Estimates for ideal, clean interfaces

Q: What does estimated r²SCAN+rVV10 give for P-6m2 TaN(10-10) on P-4m2 HgCdTe2(001) [zincblende (100)] (remark: this method failed a lab check: work of separation)?
A: The work of separation is 0.38 J/m².

Q: What does estimated r²SCAN+rVV10 give for the body-centered tetragonal In(110)/cubic RuAl(110) interface?
A: The work of separation is 2.81 J/m².

Task: estimate the estimated r²SCAN+rVV10 result for the fcc Co(111)/tetragonal Cs2HgO2(001) interface (remark: this method failed a lab check: work of separation).
Answer: work of separation 0.41 J/m²

Q: What does estimated r²SCAN+rVV10 give for the tetragonal Ta2Ni(110)/wurtzite CuI(10-10) interface (remark: this method failed a lab check: work of separation)?
A: The work of separation is 2.59 J/m².

Q: What does estimated r²SCAN+rVV10 give for the hexagonal Cd(10-11)/δ-Ni2Si(101) interface?
A: The work of separation is 2.37 J/m².

Task: estimate the estimated r²SCAN+rVV10 result for the bcc W(100)/orthorhombic PtGe(001) interface.
Answer: work of separation 4.3 J/m²

Q: What does estimated r²SCAN+rVV10 give for the TiSi2(001) [Fddd]/tetragonal ZnGeAs2(110) interface (remark: this method failed a lab check: work of separation)?
A: The work of separation is 1.51 J/m².

Task: estimate the estimated r²SCAN+rVV10 result for the tetragonal Nb5Se4(100)/orthorhombic Ba2ZnSb2(010) interface (remark: this method failed a lab check: work of separation).
Answer: work of separation 0.3 J/m²

Q: What does estimated r²SCAN+rVV10 give for R-3m Bi(01-12) on R-3m As(0001)?
A: The work of separation is 0.39 J/m².

Q: What does estimated r²SCAN+rVV10 give for the α-V2C(111)/tetragonal Mn2Au(001) interface?
A: The work of separation is 4.08 J/m².

Task: estimate the estimated r²SCAN+rVV10 result for P4/mbm Hf3Ge2(110) on Pm-3m HoHg(110).
Answer: work of separation 2.91 J/m²

Q: What does estimated r²SCAN+rVV10 give for P6222 TaGe2(0001) on P4/mmm SrNb4O6(001)?
A: The work of separation is 1.62 J/m².

Q: What does estimated r²SCAN+rVV10 give for the CsCl-type TmTl(110)/C15 LuIr2(110) interface?
A: The work of separation is 3.51 J/m².

Task: estimate the estimated r²SCAN+rVV10 result for the tetragonal CuGaS2(110)/cubic PbSe(100) interface.
Answer: work of separation 0.49 J/m²

Q: What does estimated r²SCAN+rVV10 give for the tetragonal Cu2ZnGeSe4(103)/foordite SnNb2O6(100) interface?
A: The work of separation is 0.38 J/m².

Q: What does estimated r²SCAN+rVV10 give for I-42d CuGaS2(110) on P3121 Te(10-10)?
A: The work of separation is 0.38 J/m².

Q: What does estimated r²SCAN+rVV10 give for the fcc Pt(111)/rhombohedral RbHoSe2(10-14) interface (remark: this method failed a lab check: work of separation)?
A: The work of separation is 1.44 J/m².

Q: What does estimated r²SCAN+rVV10 give for the cubic ZrRu(111)/trigonal La2O3(0001) interface (remark: this method failed a lab check: work of separation)?
A: The work of separation is 2.02 J/m².

Task: estimate the estimated r²SCAN+rVV10 result for the orthorhombic YSi(001)/cubic ScS(100) interface.
Answer: work of separation 0.97 J/m²

Task: estimate the estimated r²SCAN+rVV10 result for the cubic ZrC(100)/tetragonal Bi2O2Te(103) interface (remark: this method failed a lab check: work of separation).
Answer: work of separation 1.32 J/m²

Task: estimate the estimated r²SCAN+rVV10 result for the cubic TiRu(100)/cubic LuPd(111) interface.
Answer: work of separation 3.62 J/m²

Task: estimate the estimated r²SCAN+rVV10 result for Fm-3m ZrO2(110) on Fm-3m Cs2TeCl6(110).
Answer: work of separation 0.4 J/m²

Task: estimate the estimated r²SCAN+rVV10 result for the trigonal SrMg2As2(10-11)/olivine-type Ca2GeO4(100) interface.
Answer: work of separation 0.89 J/m²

Task: estimate the estimated r²SCAN+rVV10 result for the cubic KZnF3(100)/cubic InP(110) interface.
Answer: work of separation 0.71 J/m²

Q: What does estimated r²SCAN+rVV10 give for the rhombohedral Sb(0001)/cubic GaP(111)A interface (remark: this method failed a lab check: work of separation)?
A: The work of separation is 0.87 J/m².

Task: estimate the estimated r²SCAN+rVV10 result for the α-Pt2Si(101)/trigonal Zr5Te6(10-10) interface.
Answer: work of separation 1.88 J/m²

Q: What does estimated r²SCAN+rVV10 give for the tetragonal BaSrTi2O6(100) [perovskite (110)]/perovskite LaRhO3(001) interface?
A: The work of separation is 2.03 J/m².

Q: What does estimated r²SCAN+rVV10 give for the cubic CrN(100)/tetragonal PbClF(001) interface?
A: The work of separation is 0.58 J/m².

Task: estimate the estimated r²SCAN+rVV10 result for Pm-3m Ni3Si(111) on Fm-3m Ag(111).
Answer: work of separation 2.73 J/m²

Q: What does estimated r²SCAN+rVV10 give for the hexagonal MgB2(10-10)/hexagonal Ti2InN(10-10) interface?
A: The work of separation is 3.27 J/m².

Task: estimate the estimated r²SCAN+rVV10 result for Cmcm Pd3Te2(010) on R-3c Zr3O(10-11).
Answer: work of separation 3.38 J/m²

Task: estimate the estimated r²SCAN+rVV10 result for the tetragonal MoSi2(001)/γ′-Cu3Al(001) interface.
Answer: work of separation 2.91 J/m²